Surrogate-model predictions:

Within ML-r²SCAN+rVV10, amorphous Sn76Si13Zn11 oxide (remark: a learned potential made the glass) is found to have a density of 5.96 g/cm³.
Within ML-r²SCAN+rVV10, non-crystalline Se<sub>0.34</sub>Hf<sub>0.31</sub>Si<sub>0.19</sub>Ge<sub>0.16</sub> (remark: a learned potential made the glass) is found to have a density of 7.96 g/cm³.
Within ML-r²SCAN+rVV10, non-crystalline Nb<sub>0.94</sub>Ge<sub>0.06</sub>O<sub>2.47</sub> (remark: a learned potential made the glass) is found to have a density of 4.09 g/cm³.
Within ML-r²SCAN+rVV10, non-crystalline Nb<sub>0.7</sub>Bi<sub>0.18</sub>La<sub>0.12</sub>O<sub>2.2</sub> (remark: a learned potential made the glass) is found to have a density of 5.41 g/cm³.
amorphous Zr36Si28Na21Ag15 oxide was studied in ML-r²SCAN+rVV10 (remark: a learned potential made the glass), where its density equals 4.26 g/cm³.
amorphous aluminum silicon phosphorus lithium oxide (Si/(Al+Si+P+Li) = 0.26, P/(Al+Si+P+Li) = 0.12, Li/(Al+Si+P+Li) = 0.11) was studied in ML-r²SCAN+rVV10 (remark: a learned potential made the glass), where its density equals 2.61 g/cm³.
non-crystalline Ta<sub>0.5</sub>Si<sub>0.39</sub>Hf<sub>0.11</sub>O<sub>2.25</sub> was studied in ML-r²SCAN+rVV10 (remark: a learned potential made the glass), where its density equals 5.60 g/cm³.
amorphous B51Li49 oxide was studied in ML-r²SCAN+rVV10 (remark: a learned potential made the glass), where its density equals 2.21 g/cm³.